Predictions of a model fitted to DFT for possibly hypothetical materials (not simulated directly)

LaAl₇Cd₈P₈S₈ (C2) by ML-HSE06+D3 → predicted band-gap energy 2.53 eV
LaWO4 (C2/c) by ML-DFT-HSE06 → predicted band-gap energy 1.36 eV
AgGa₁₆Sn₇O₃₂ (Cm) by ML-DFT-HSE06 → predicted band-gap energy 1.62 eV
NiCoP6 (C2/m) by ML-DFT-HSE06 → predicted band-gap energy 0.00 eV